Surrogate-model predictions

- Pm-3m PdCu3(110) on Pm-3m TbMg(100): ML-predicted r²SCAN+rVV10 work of separation 3.37 J/m²
- Pm-3m NiAl(111) on Fm-3m Al(110): ML-predicted r²SCAN+rVV10 work of separation 3.62 J/m²